Surrogate-model predictions

{"formula": "zinc-blende SiGe", "case": "single Zn atom replacing Si adjacent to a single Bi atom replacing Ge, an ordered alloy", "xc": "ML-HSE06", "complex binding energy with E_F at the conduction band's bottom [eV]": 0.95}
{"formula": "silicon", "case": "Pt on Si's site next to interstitial N", "xc": "surrogate HSE06", "complex binding energy with E_F at the conduction band's bottom [eV]": 1.34}
{"formula": "bixbyite In2O3", "sg": "Ia-3", "case": "nearest-neighbour configuration of W on the In sublattice and a single W atom replacing In", "xc": "estimated HSE06", "binding energy with pair and constituents neutral [eV]": -0.97}
{"formula": "monoclinic ZrO2", "case": "Na at a site normally held by Zr as a nearest neighbour of Mg occupying one Zr site", "xc": "ML-predicted HSE06", "fixed-charge binding energy (q = 0) [eV]": 1.22}
{"formula": "4H-SiC", "case": "vacant Si site adjacent to the Cl-on-Si substitution", "xc": "estimated HSE06", "stabilization energy of the pair in Cl_Si(0) + v_Si(-2) → Cl_Si–v_Si(-2) [eV]": 2.48}
{"formula": "alpha-quartz SiO2", "sg": "P3221", "case": "beryllium atom occupying a silicon site next to a Zr_Si substitution", "xc": "surrogate HSE06", "pair binding energy at total charge 0 [eV]": 1.2}
{"formula": "c-BN", "case": "silver on the boron site next to gallium at a boron site", "xc": "estimated HSE06", "pair binding energy (Ag_B(-1) + Ga_B(0) → Ag_B–Ga_B(-1)) [eV]": 0.08}
{"formula": "HfO2", "sg": "Pca21", "case": "complex of substitutional Lu on the Hf sublattice and a K atom at an interstitial site", "xc": "ML-predicted HSE06", "binding energy (positive if they attract) (Fermi level at the host's own trapped hole's level) [eV]": 0.04}